compound	theory	remark	hole barrier from the first layer into the second [eV]
GaSb/AlAs1−xSbx (x = 0.75) on InP(001)	ML-HSE06+SOC	this method failed a lab check	0.67
InAs1−xPx (x = 0.75)/Sn1−xGex (x = 0.875) on InAs0.25P0.75(001)	ML-HSE06+SOC	this method failed a lab check	-0.91
AlP/CdxMg1−xS (x = 0.8125) on GaAs0.5P0.5(110)	ML-HSE06+SOC	this method failed a lab check	0.62
In0.625Al0.375As0.5P0.5/GaAs0.4375Sb0.5625 on GaSb(001)	ML-HSE06+SOC	this method failed a lab check	-0.64
GaP1−xSbx (x = 0.125)/Ge on Ge(110)	ML-HSE06+SOC	this method failed a lab check	-0.65
GaAs0.5625Sb0.4375/In0.25Ga0.75As on InP(001)	ML-HSE06+SOC	this method failed a lab check	0.26
Al0.5Ga0.5As0.625Sb0.375/Si0.15625Ge0.84375 on GaP(110)	ML-HSE06+SOC	this method failed a lab check	-0.12
ZnxCd1−xTe (x = 0.6875)/AlxGa1−xSb (x = 0.0625) on GaSb(110)	ML-HSE06+SOC	this method failed a lab check	-0.66
ZnxMg1−xS (x = 0.0625)/In0.4375Al0.4375Ga0.125P on GaAs(110)	ML-HSE06+SOC	this method failed a lab check	-1.93
Hg0.0625Cd0.75Mg0.1875Se0.3125Te0.6875/GaSb on Zn0.5625Mg0.4375Te(001)	ML-HSE06+SOC	this method failed a lab check	-0.92
Al0.125Ga0.875As0.5625Sb0.4375/Al0.8125Ga0.1875As0.875Sb0.125 on GaAs(001)	ML-HSE06+SOC	this method failed a lab check	0.75
GaAs0.8125P0.1875/Ge on GaP0.625Sb0.375(110)	ML-HSE06+SOC	this method failed a lab check	-0.63
InAs0.625P0.375/GaAs0.8125P0.1875 on GaAs(001)	ML-HSE06+SOC	this method failed a lab check	0.21
In0.625Al0.0625Ga0.3125As/InAs1−xSbx (x = 0.125) on InP(001)	ML-HSE06+SOC	this method failed a lab check	-0.34
AlAs/In0.0625Al0.875Ga0.0625As on InP0.75Sb0.25(001)	ML-HSE06+SOC	this method failed a lab check	-0.05
Ge0.875Sn0.125/Al0.375Ga0.625As0.8125Sb0.1875 on GaAs(001)	ML-HSE06+SOC	this method failed a lab check	0.73
InAs/Zn0.0625Cd0.9375S0.9375Se0.0625 on CdS0.625Se0.375(001)	ML-HSE06+SOC	this method failed a lab check	1.31
Al0.25Ga0.75As0.8125Sb0.1875/AlAs1−xSbx (x = 0.0625) on GaAs(001)	ML-HSE06+SOC	this method failed a lab check	0.59
In0.5Al0.5As0.5625P0.4375/In0.6875Ga0.3125P on InP(001)	ML-HSE06+SOC	this method failed a lab check	-0.06
Sn/AlAs1−xPx (x = 0.625) on GaAs0.25P0.75(001)	ML-HSE06+SOC	this method failed a lab check	1.67
In0.5Ga0.5As/In0.5Al0.5As on GaAs(001)	ML-HSE06+SOC	this method failed a lab check	0.29
Zn0.4375Cd0.5625Se0.625Te0.375/CdS1−xSex (x = 0.75) on ZnS0.25Te0.75(001)	ML-HSE06+SOC	this method failed a lab check	0.59
AlxGa1−xP (x = 0.25)/Al0.1875Ga0.8125As0.625P0.375 on GaP(001)	ML-HSE06+SOC	this method failed a lab check	-0.53
Al0.25Ga0.75As0.8125Sb0.1875/GaAs on InP(110)	ML-HSE06+SOC	this method failed a lab check	0.00
GaAs1−xPx (x = 0.5)/In0.25Al0.75As0.75P0.25 on GaAs(001)	ML-HSE06+SOC	this method failed a lab check	0.30
Hg0.375Cd0.625S/In0.5625Al0.4375As on InP(001)	ML-HSE06+SOC	this method failed a lab check	-0.80
InAs/AlxGa1−xSb (x = 0.375) on AlAs(001)	ML-HSE06+SOC	this method failed a lab check	-0.62
GaSb/Al0.5Ga0.5As0.375Sb0.625 on Zn0.25Cd0.75Se(001)	ML-HSE06+SOC	this method failed a lab check	0.51
Si0.59375Ge0.40625/Si0.71875Ge0.28125 on Si0.25Ge0.75(001)	ML-HSE06+SOC	this method failed a lab check	0.06
Hg0.3125Zn0.625Cd0.0625S0.625Se0.375/GaAs on GaAs(001)	ML-HSE06+SOC	this method failed a lab check	-0.86
In0.125Al0.875As0.375P0.625/Al0.875Ga0.125As on GaAs(001)	ML-HSE06+SOC	this method failed a lab check	-0.23
Si1−xGex (x = 0.96875)/AlxGa1−xAs (x = 0.9375) on GaAs(001)	ML-HSE06+SOC	this method failed a lab check	1.18